Values estimated by a neural network for materials that may not exist

| Crystal | Symmetry | Functional | Bandgap (r2SCAN, SOC not included) [eV] |
|---|---|---|---|
| Ga2MgC2 | P-3m1, no. 164 | ML-r2SCAN | 1.44 |
| Ge2H6BaN4O5 | P2_1/c, no. 14 | ML-r2SCAN | 4.57 |
| TlAg3S2 | Fd-3m | ML-r2SCAN | 1.38 |
| Bi4Al2Ba3 | C2/c, no. 15 | ML-r2SCAN | 0.63 |
| NaAs10 | Im-3, no. 204 | ML-r2SCAN | 0.61 |
| RbPdAsS4 | I4/mcm | ML-r2SCAN | 1.60 |
| K2Si3O3N3H | Cmcm, no. 63 | ML-r2SCAN | 4.60 |
| Cs2Cl4O11 | P6_3, no. 173 | ML-r2SCAN | 5.30 |
| C4H10Cl2N10Hg | C2/c | ML-r2SCAN | 3.66 |
| Sr2CS4 | P2_1/c, no. 14 | ML-r2SCAN | 2.87 |
| MoNbGaO7 | Pc, no. 7 | ML-r2SCAN | 2.45 |
| La2AgFrO4 | Cmcm, no. 63 | ML-r2SCAN | 2.82 |